C11H15ClN2O2 [P2_1/m] by ML-r2SCAN+rVV10 -> hole mass 7.2 m₀
Al1 Cu1 F7 Na2 [C2/m] by ML-r²SCAN -> hole mass 23.1 m₀
Bi1 Ga1 S3 [P2_1/m] by ML-r2SCAN+rVV10 -> hole mass 0.98 m₀
MnCrTeO6 [P42nm] by ML-r2SCAN+rVV10, without spin-orbit coupling, averaged at 300 K, over all directions -> average effective mass of holes 5.1 m₀
Na3GaAs2 [Ibam] by ML-r²SCAN -> hole mass 1.00 m₀
La1 Lu1 O3 [Cmcm] by ML-r²SCAN -> hole mass 1.98 m₀
Hf1 K2 O6 Te1 [Fm-3m] by ML-r²SCAN -> hole mass 2.19 m₀
Ag3 Na1 Te2 [C2/m] by ML-r2SCAN+rVV10 -> hole mass 0.50 m₀
Ga1 La1 O8 V2 [P-3m1] by ML-r²SCAN -> hole mass 2.19 m₀
Ga7 Hg4 In1 O16 [Pmc2_1] by ML-r2SCAN+rVV10, averaged at 300 K -> average effective mass of holes 4.5 m₀
P2 Rb2 S4 Th1 [C2/m] by ML-r2SCAN+rVV10 -> hole mass 1.60 m₀
In2 O7 Pt2 [I4/mmm] by ML-r2SCAN+U -> hole mass 2.05 m₀